Formula & Space group & Functional & Birefringence \\
\hline
Cu1 La2 S1 Sb1 Se4 & Pnma & ML-r²SCAN, of the electrons alone, at long wavelengths & 0.304 \\